Every entry in this file is a machine-learned estimate of what the listed functional would return, not a calculated or measured result. Some random noise has been added.

The estimated HSE06 result for the Eb (> 0 is attractive) for neutral pair from neutral constituents of an O vacancy paired with a H interstitial defect in cubic yttrium sesquioxide is 3.7 eV.
With exchange and correlation described by estimated HSE06, the binding energy (positive if they attract) (between neutral defects) for the Ta-Pd pair (Taᵢ–Pdᵢ) in fluorite CeO₂ is 1.2 eV.
For reference, the estimated HSE06 binding energy E_b (neutral pair from neutral constituents, positive means attraction) for Ge on W's site next to interstitial Na in 2H-WSe2 (P63/mmc) is 1.28 eV.
Result for Be on Sn's site next to interstitial Cl in alpha-SnO (P4/nmm), estimated HSE06 level, binding energy Eb (isolated defects minus complex) for neutral pair from neutral constituents: about 1.59 eV.
Method: estimated HSE06; property: binding energy Eb (energy cost of separating the pair) for neutral defects; structure: the H(O)-Hf(i) associate in zircon-type HfSiO4; value: 2.2 eV.
We report the estimated HSE06 E_bind (positive = bound) for neutral pair from neutral constituents for the Cr interstitial next to substitutional Pt on the B site in zincblende boron nitride as 1.3 eV.
The binding energy for neutral defects (positive = bound) obtained with estimated HSE06 for Li on Cu's site next to Ti on Cu's site in Cu2O (Pn-3m) is 1.0 eV.
As for a defect pair of Ge-site P and a Ge monovacancy (P<sub>Ge</sub>–V<sub>Ge</sub>) in α-quartz GeO<sub>2</sub>, the binding energy (positive if they attract) (between neutral defects) with estimated HSE06 comes out at 4.5 eV.
Going by estimated HSE06, the pairing energy (isolated defects minus complex) for neutral pair from neutral constituents for a ruthenium dopant on a beryllium site paired with niobium at an interstitial site in bromellite (BeO) should be 4.0 eV.
What does estimated HSE06 give for the binding energy (positive if they attract) (between neutral defects) of H in an interstitial position complexed with Bi incorporated on the C sublattice in 4H-SiC? 0.4 eV.
Note that the estimated HSE06 binding energy (positive if they attract) (between neutral defects) for a vacancy of Ge next to interstitial H in rutile GeO2 (P42/mnm) is 4.52 eV.
Going by estimated HSE06, the E$_{bind}$ (neutral defects, > 0 is attractive) for a defect pair of a vacancy on the O sublattice and Cu at an interstitial site (V$_{\mathrm{O}}$–Cu$_{\mathrm{i}}$) in baddeleyite (ZrO$_2$) should be 1.8 eV.
